Within ML-r2SCAN+rVV10, the (101) surface of Na4OBr2 (space group I4/mmm) is found to have a surface energy of 0.4 J m⁻².
SrZr0.75Hf0.25O3/KNbO3 (substrate: BiScO3(001)) was studied in an ML model of a dielectric-dependent hybrid + spin-orbit coupling (remark: this method failed a lab check), where its conduction band offset Ec(KNbO3) − Ec(SrZr0.75Hf0.25O3) equals -2.6 eV.
monolayer GeS on Co(0001) was studied in ML-r2SCAN+rVV10 with HSE06 band edges (remark: this method failed a lab check), where its Schottky barrier Φn equals 1.0 eV.
Within ML-r2SCAN+rVV10, the TaS2–1L PtTe2 interface is found to have a rigid work of separation of 0.4 J m⁻².
Within ML-HSE06 + spin-orbit coupling, In0.3125Ga0.6875As0.3125Sb0.6875/InAlSb (18.75% In) (substrate: InAs(001)) (remark: this method failed a lab check) is found to have a valence band offset Ev(In0.3125Ga0.6875As0.3125Sb0.6875) − Ev(In0.1875Al0.8125Sb) of 0.2 eV.
Fluorine at the tellurium position (FTe) in Mg2TeSe (space group #115) (at the chemical potential limit most favorable to the defect) was studied in ML-r2SCAN+rVV10 with HSE06 band edges (remark: further charges may be stable), where its midgap formation energy equals 1.1 eV.
A (211) slab of LiHfCoSn (space group #216) was studied in an ML model of the study of adsorption in HSE06 (starting from r2SCAN's structures), where its CO adsorption energy (HSE06) equals -2.7 eV.
Within ML-DFT-r2SCAN, a (021) slab of MgIrCr2 (space group #63) is found to have a vacuum work function of 3.7 eV.
A neutral Zn vacancy in ZnScGaO4 (space group P2/m) (Zn-rich) was studied in ML-DFT-r2SCAN, where its defect formation energy equals 6.1 eV.
Within ML-r2SCAN+rVV10, CoCrS5 (space group Pnnm) is found to have a ΔHf of -0.5 eV/atom.
Within ML-r2SCAN+rVV10, C32H28Y4HoO8 (space group #2) is found to have a bulk modulus B0 of 24 GPa.
Ca6Ga4C3Cl3O18 (space group #2) was studied in ML-DFT-HSE06, where its clamped-ion dielectric permittivity ε(∞) equals 3.0.
Zr6WRh8 (space group #225) was studied in ML-DFT-r2SCAN, where its ΔHf equals -0.7 eV/atom.
a SrCaSi(001)/Bi2Se3O10(100) stack was studied in ML-r2SCAN+rVV10 with HSE06 band edges, where its valence band offset Ev(SrCaSi) − Ev(Bi2Se3O10) equals 3.5 eV.
Within ML-DFT-r2SCAN, a (012) slab of Sc3SnSe2 (space group #71) is found to have a vacuum work function of 3.4 eV.
Within ML-r2SCAN+D3, glassy Te0.47Si0.17Se0.15Ga0.11As0.1 (remark: a learned potential made the glass) is found to have a predicted Eg excluding tail states of 1.3 eV.
Within ML-r2SCAN+U, Li10MnCr4F24 (space group #44) is found to have a predicted electronic band gap of 2.5 eV.
Within ML-DFT-r2SCAN, V4Bi3Mn2 (space group #12) is found to have a predicted electronic band gap of 0.0 eV.
A (10-1) slab of HfIr3Si2 (space group #12) was studied in an ML model of the study of adsorption in HSE06+D4 (starting from r2SCAN's structures), where its E_ads of CO (HSE06+D4) equals -2.4 eV.
Within ML-r2SCAN+rVV10, Al3Si4Sb3 (space group #143) is found to have a hole effective mass of 0.4 m_e.
A (110) slab of Zn3In8Sn4Ge6 (space group #5) was studied in ML-DFT-r2SCAN, where its surface energy equals 0.6 J m⁻².
Within ML-DFT-r2SCAN, amorphous Si77Ti19Ta4 oxynitride with 27% N (remark: a learned potential made the glass) is found to have an E_form of -2.4 eV/atom.
Arsenic at the selenium position (AsSe) in FeSe2 (space group #58) (at the chemical potential limit most favorable to the defect) was studied in ML-r2SCAN with HSE06 band edges (remark: further charges may be stable), where its midgap formation energy equals 0.6 eV.
glassy silicon scandium oxynitride (Si0.76Sc0.24O0.465N0.944) was studied in ML-DFT-r2SCAN (remark: a learned potential made the glass), where its dielectric constant κ (static) equals 11.